Surrogate-model predictions

CoSi₂ (110)–Al (001) interface by estimated r2SCAN+rVV10 (remark: this method has passed no lab check, and failed one on pairs that react) → work of separation W_sep 2.7 J/m^2
Te (10-10) (P3₁21) covered by YAg (100) (Pm-3m) by estimated r2SCAN+rVV10 (remark: this method failed a lab check: work of separation) → work of separation W_sep 3.2 J/m^2